Estimates from a network trained on simulations for possibly hypothetical materials (not calculations):

Compound & Symmetry & Functional & Remark & Result \\
\hline
Ga2SeO6 & #136 & ML-DFT-r2SCAN & - & electron effective mass 0.3 m0 \\
Na0.5K0.5TaO3/SrSn0.5Hf0.5O3 heterojunction, strained to K0.5Ag0.5TaO3 (001) & - & an ML model of a dielectric-dependent hybrid + spin-orbit coupling & this method failed a lab check & ΔEc (SrHf0.5Sn0.5O3 relative to K0.5Na0.5TaO3) 2.7 eV \\